Surrogate-model predictions

- P-62m Pt2Ge(11-21) on P4/mmm CoPt(100): ML-estimated r²SCAN+rVV10 work of separation 3.7 J/m^2
- hexagonal CdS(11-20) with a SiO2(100) [P41212] overlayer: ML-estimated r²SCAN+rVV10 work of separation 1.25 J/m^2
- tetragonal Ba2OTe(001) with a CsCl-type PrMg(100) overlayer: ML-estimated r²SCAN+rVV10 (remark: this method failed a lab check: work of separation) work of separation 0.43 J/m^2
- cubic RbCl(100) with a tetragonal SrWO4(112) overlayer: ML-estimated r²SCAN+rVV10 work of separation 0.45 J/m^2